Machine-learning estimates, not calculations

Fe3O4(100) [Fd-3m] on a PbZrO3(001) [Pbam] substrate by ML-r2SCAN+rVV10 (remark: this method failed a lab check: work of separation) => W_sep 1.99 J/m2
Ti3AlN(110) [Pm-3m] on a LiI(110) [Fm-3m] substrate by ML-r2SCAN+rVV10 (remark: this method failed a lab check: work of separation) => W_sep 1.28 J/m2
BaS(100) [Fm-3m] on a Na3OCl(100) [Pm-3m] substrate by ML-r2SCAN+rVV10 => W_sep 1.21 J/m2
CoPt(101) [P4/mmm] on a Ta(110) [Im-3m] substrate by ML-r2SCAN+rVV10 => W_sep 5.32 J/m2
Al4C3(0001) [R-3m] on an YN(100) [Fm-3m] substrate by ML-r2SCAN+rVV10 => W_sep 1.04 J/m2
YbIn(110) [Pm-3m] on a SrNb2O6(010) [P2_1/c] substrate by ML-r2SCAN+rVV10 (remark: this method failed a lab check: work of separation) => W_sep 1.41 J/m2
TiTc(100) [Pm-3m] on a Ta2B(211) [I4/mcm] substrate by ML-r2SCAN+rVV10 => W_sep 5.44 J/m2
Fm-3m NbC(100) on Pa-3 CuS2(100) by ML-r2SCAN+rVV10 => W_sep 1.21 J/m2
ThRh3(110) [Pm-3m] on a B(11-20) [R-3m] substrate by ML-r2SCAN+rVV10 (remark: this method failed a lab check: work of separation) => W_sep 4 J/m2
Ru(10-10) [P6_3/mmc] on an IrSi(101) [Pnma] substrate by ML-r2SCAN+rVV10 => W_sep 4.61 J/m2
CuPd(110)/SnO2(101) interface by ML-r2SCAN+rVV10 (remark: this method failed a lab check: a work of adhesion's change between two substrates) => W_sep 1.78 J/m2
MoN(10-10) [P6_3mc] on a PbS(110) [Fm-3m] substrate by ML-r2SCAN+rVV10 (remark: this method failed a lab check: work of separation) => W_sep 1.3 J/m2
P63/mmc ZrNi3(10-10) on Cmcm CrB(021) by ML-r2SCAN+rVV10 => W_sep 5.47 J/m2
AuZn(100) [Pm-3m] on a Ti3InN(100) [Pm-3m] substrate by ML-r2SCAN+rVV10 => W_sep 2.74 J/m2
NbP(101) [I4_1md] on a PtAl(111) [P2_13] substrate by ML-r2SCAN+rVV10 => W_sep 3.41 J/m2
FePt(101) [P4/mmm] on a LiCl(100) [Fm-3m] substrate by ML-r2SCAN+rVV10 (remark: this method failed a lab check: work of separation) => W_sep 0.4 J/m2